Crystal; Space group; Case; Method; Total energy change on exchanging the positions of two nearby atoms [eV]
Ba2MoO5; P4mm; Mo and O on each other's sites, charge: 0; ML-r2SCAN+rVV10; 9.1